Approximate values from a learned model for materials that may not exist (not first-principles results):

We ran ML-r²SCAN on K5Gd2Ga2AuO10 (P1, no. 1) and found that its electron effective mass is 3.1 m_e.